Surrogate-model predictions

ML-r2SCAN+rVV10 predicts that Pbam Bi2Al4O9(010) on I4mm BaSrTi2O6(100) [perovskite (110)] has a work of separation of 0.5 J m⁻².
ML-r2SCAN+rVV10 gives cubic Ni (100) on a tetragonal Rb₂CaH₄ (001) substrate (remark: this method failed a lab check: work of separation) a work of separation of 0.9 J m⁻².
ML-r2SCAN+rVV10 predicts that rhombohedral Zr₃O (0001) on a hexagonal AgCoO₂ (0001) substrate (remark: this method failed a lab check: work of separation) has a work of separation of 2.9 J m⁻².
ML-r2SCAN+rVV10 gives rhombohedral Sb₂Te₂Se (0001) on a cubic Cs₂PtCl₆ (111) substrate a work of separation of 0.2 J m⁻².
ML-r2SCAN+rVV10 gives tetragonal Sn (110) on a rhombohedral Sb (01-15) substrate a work of separation of 0.7 J m⁻².
ML-r2SCAN+rVV10 gives hexagonal Ru₇B₃ (0001) on an orthorhombic Cu₂HgSiS₄ (010) substrate (remark: this method failed a lab check: work of separation) a work of separation of 2.2 J m⁻².
ML-r2SCAN+rVV10 predicts that monoclinic ZrSe₃ (001) on a tetragonal CuAlSe₂ (110) substrate has a work of separation of 0.4 J m⁻².
ML-r2SCAN+rVV10 gives P6/mmm YCo5(10-10) on Pnma PdGe(101) a work of separation of 3.5 J m⁻².
ML-r2SCAN+rVV10 predicts that Fm-3m AgBr(100) on Immm Li2PdO2(001) has a work of separation of 0.4 J m⁻².
ML-r2SCAN+rVV10 predicts that cubic Co (111) on a cubic NdSe (100) substrate has a work of separation of 2.1 J m⁻².
ML-r2SCAN+rVV10 predicts that R-3m HgIn(01-12) on I-42d SiO2(101) (remark: this method failed a lab check: work of separation) has a work of separation of 1.5 J m⁻².
ML-r2SCAN+rVV10 gives hexagonal NbB₂ (10-11) on a tetragonal Hf₂Si (101) substrate a work of separation of 3.1 J m⁻².
ML-r2SCAN+rVV10 gives cubic NbIr₃ (110) on a tetragonal Cu₂ZnGeSe₄ (001) substrate (remark: this method failed a lab check: work of separation) a work of separation of 2.4 J m⁻².
ML-r2SCAN+rVV10 gives tetragonal PaAs₂ (001) on an orthorhombic TiB (001) substrate a work of separation of 2.3 J m⁻².
ML-r2SCAN+rVV10 predicts that hexagonal NiSb (10-10) on a cubic TiRe (100) substrate has a work of separation of 3.2 J m⁻².
ML-r2SCAN+rVV10 predicts that tetragonal Pd₄Se (100) on a monoclinic Al₂O₃ (100) substrate (remark: this method failed a lab check: work of separation) has a work of separation of 0.9 J m⁻².
ML-r2SCAN+rVV10 predicts that cubic CeO₂ (111) on a SiO₂ (101) (P4₁2₁2) substrate has a work of separation of 2.3 J m⁻².
ML-r2SCAN+rVV10 gives cubic Si (100) on a tetragonal Cu₂ZnGeTe₄ (001) substrate a work of separation of 1.6 J m⁻².
ML-r2SCAN+rVV10 predicts that cubic NdMg₂ (111) on a cubic CsAu (110) substrate (remark: this method failed a lab check: work of separation) has a work of separation of 1 J m⁻².
ML-r2SCAN+rVV10 gives monoclinic CoGe (001) on a cubic BaSnO₃ (100) substrate (remark: this method failed a lab check: work of separation) a work of separation of 2 J m⁻².
ML-r2SCAN+rVV10 predicts that cubic LaPt₂ (111) on a monoclinic Nb₂O₅ (100) substrate (remark: this method failed a lab check: work of separation) has a work of separation of 2.1 J m⁻².
ML-r2SCAN+rVV10 predicts that cubic CoSi (110) on an orthorhombic CaPtO₃ (110) substrate (remark: this method failed a lab check: work of separation) has a work of separation of 3.3 J m⁻².
ML-r2SCAN+rVV10 predicts that rhombohedral LaAlO₃ (10-14) on a cubic Cs₂TeCl₆ (110) substrate has a work of separation of 0.3 J m⁻².
ML-r2SCAN+rVV10 gives cubic FeCo (110) on a cubic ScNi₂ (100) substrate a work of separation of 4 J m⁻².